Estimated by a model fitted to DFT

rutile GeO2 (space group P42/mnm), P on O's site next to Te on O's site by ML-hybrid DFT (HSE06) (remark: shallow levels aren't counted) => ε(2+/+) − Ev 1.49 eV
cubic gallium arsenide, N at an interstitial site neighboring Li at an interstitial site by estimated hybrid DFT (HSE06) (remark: shallow levels aren't counted) => ε(+/0) − Ev 0.19 eV
alpha-quartz silica, K-for-Si substitution neighboring a F-for-O substitution by ML-estimated hybrid DFT (HSE06) => pairing energy for (F_{O}-K_{Si})[+] from F_{O}[+] + K_{Si}[0] (positive if bound) 2.85 eV
cubic zinc sulfide, Re-for-Zn substitution neighboring a Na-for-Zn substitution by estimated hybrid DFT (HSE06) => pairing energy for EF at midgap (positive if bound) 0.56 eV
C-type yttrium oxide, O-on-Y antisite neighboring a K-for-Y substitution by surrogate hybrid DFT (HSE06) (remark: shallow levels aren't counted) => ε(-/2-) − Ev 3.11 eV
bixbyite scandium oxide (space group Ia-3), vacancy-assisted diffusion of substitutional Hf on Sc sites, -2 charge state by ML-DFT (r2SCAN) => migration barrier 3.01 eV
diamond (carbon), Fe at an interstitial site neighboring substitutional S by estimated hybrid DFT (HSE06) => pairing energy for (S_{C}-Fe_{i})[+] from S_{C}[+] + Fe_{i}[0] (positive if bound) 1.63 eV
theta-Al2O3 (space group C2/m), La on Al's site next to Sn on Al's site by estimated hybrid DFT (HSE06) => pairing energy for neutral pair from neutral constituents (positive if bound) 0.14 eV